Rough figures, taken from calculations and perturbed at random

[approximate HSE06] alpha-quartz SiO2, boron replacing a silicon atom paired with interstitial copper: E_B (neutral) = 6.4 eV
[approximate r2SCAN] ZrO2 (P21/c), Mo migration by the interstitial mechanism, monoclinic, charge +2, unpaired electrons: 2 (remark: In HSE06 the form with 0 unpaired electrons is 0.13 eV lower, and its own barrier is 3.35 eV): migration barrier (along [1 0 1]) = 2.46 eV
[approximate HSE06] beta-Si3N4 (P63/m), Si vacancy immediately neighbouring a single Ge atom replacing Si (remark: Ge_Si–v_Si can rearrange into a lower defect; v_Si can rearrange into a lower defect): pair binding energy (Ge_Si(0) + v_Si(0) → Ge_Si–v_Si(0)) = 0.16 eV
[approximate HSE06] wurtzite AlN, Ge replacing an Al atom paired with Li substituting for Al: pair binding energy (Ge_Al(+1) + Li_Al(0) → Ge_Al–Li_Al(+1)) = 0.5 eV
[approximate HSE06] α-Al2O3, F atom occupying an O site paired with a missing Al atom (remark: v_Al can rearrange into a lower defect): defect-pair binding energy for F_O(+1) + v_Al(-3) → F_O–v_Al(-2) = 1.89 eV
[approximate HSE06] silicon, complex of Si at an interstitial site and B occupying one Si site at nearest-neighbour separation: reaction energy gain for B_Si(-1) + Si_i(0) → B_Si–Si_i(-1) = 0.58 eV
[approximate HSE06] polar orthorhombic HfO2, Mg at a site normally held by Hf as a nearest neighbour of substitutional Y on the Hf site: transition level above valence band (0/-1) = 1.07 eV
[approximate r2SCAN] Ta (Im-3m), In hopping via vacancies, bcc, on Ta's site, paired with a vacancy of Ta: migration barrier (in all three dimensions) = 0.72 eV
[approximate HSE06] wurtzite GaN (P63mc), As on N's site next to Zn on Ga's site (remark: As_N–Zn_Ga(+3) can rearrange into a lower defect; As_N–Zn_Ga can rearrange into a lower defect): transition level above valence band (+3/+1) = -0.04 eV
[approximate HSE06] B4 ZnO, Li on the Zn sublattice adjacent to Ga substituting for Zn (remark: Li_Zn probably holds its hole too weakly here): complex binding energy for total charge 0 = 0.53 eV
[approximate HSE06] Hf0.5Zr0.5O2 in hafnia's polar orthorhombic form, with Hf and Zr in alternate (001) planes, complex of a W_Hf substitution and a V_Hf vacancy (remark: some electrons of W_Hf–v_Hf(-7) may be the host's own; W_Hf–v_Hf(-7) may not be converged; W_Hf–v_Hf can rearrange into a lower defect; some electrons of W_Hf(-6) may be the host's own; W_Hf(-6) may not be converged; the host may rearrange around W_Hf(-6); v_Hf can rearrange into a lower defect; a level of W_Hf–v_Hf may be missing): binding energy with the Fermi level at the conduction band's bottom = -1.08 eV
[approximate HSE06] orthorhombic Si2N2O, B at a Si site next to substitutional F on the O sublattice (remark: B_Si–F_O(-2) is lower with its parts further apart; the host may rearrange around B_Si–F_O(-2)): thermodynamic charge transition level (0/-2) from the valence band = 6.48 eV
[approximate HSE06] 2H-WS2 (P63/mmc), nearest-neighbour pair of an empty W lattice site and a single O atom replacing S: binding energy of the complex formed via O_S(0) + v_W(0) → O_S–v_W(0) = 0.53 eV
[approximate HSE06] zinc-blende SiGe (F-43m), Si vacancy immediately neighbouring As substituting for Si, an ordered alloy (remark: As_Si–v_Si(0) can rearrange into a lower defect; As_Si–v_Si(-1) can rearrange into a lower defect): thermodynamic 0/-1 level above the valence band = 0.49 eV
[approximate r2SCAN] 3C-SiC, Bi substituting Si and migrating via a Si vacancy, q = 0, unpaired electrons: 1 (remark: The lowest form's or the saddle's largest moves, in the smaller cell and then in HSE06, add up to over 0.8 Å, so HSE06's value is less sure): energy barrier for diffusion (excluding formation) (in all three dimensions) = 5.34 eV
[approximate HSE06] β-Ga2O3, single Ca atom replacing Ga adjacent to the Zr-on-Ga substitution: binding energy (positive if they attract) (Ca_Ga(-1) + Zr_Ga(+1) → Ca_Ga–Zr_Ga(0)) = 0.43 eV
[approximate r2SCAN] zinc-blende GaAs, interstitially diffusing W with charge +2, unpaired electrons: 2 (remark: The search reached its limit of time before it had tried every likely hop, so a lower path is likelier than usual; If the spin changes on the way, to 4 unpaired electrons, the barrier in r2SCAN could be as low as 1.17 eV; If the spin changes on the way, to 4 unpaired electrons, the barrier in HSE06 could be as low as 1.24 eV): migration barrier (in all three dimensions) = 1.05 eV
[approximate HSE06] fluorite CaF2, single Y atom replacing Ca and Y on the Ca sublattice side by side (remark: the host may rearrange around Y_Ca–Y_Ca(-1); the host may rearrange around Y_Ca(-1)): energy released by the reaction Y_Ca(-1) + Y_Ca(0) → Y_Ca–Y_Ca(-1) = 1.22 eV
[approximate HSE06] BN (F-43m), vacant N site beside O substituting for N (remark: O_N–v_N can rearrange into a lower defect): transition level for +2/0 relative to the VBM = 3.22 eV
[approximate HSE06] rutile SnO2, indium in place of one tin atom paired with indium at a tin site: transition level above valence band (-1/-2) = 1 eV
[approximate HSE06] 2H-MoS2 (P63/mmc), Ti_Mo-V_Mo pair: reaction energy gain for Ti_Mo(0) + v_Mo(0) → Ti_Mo–v_Mo(0) = 0.81 eV
[approximate HSE06] zinc-blende InP (F-43m), complex of a single O atom replacing P and the In vacancy at nearest-neighbour separation (remark: O_P–v_In can rearrange into a lower defect; v_In can rearrange into a lower defect): binding energy of the -1 complex = 1.77 eV
[approximate HSE06] germanium, Al on Ge's site next to a vacancy of Ge (remark: Al_Ge–v_Ge(-2) may not be converged): -2/-3 level, VBM-referenced = 0.81 eV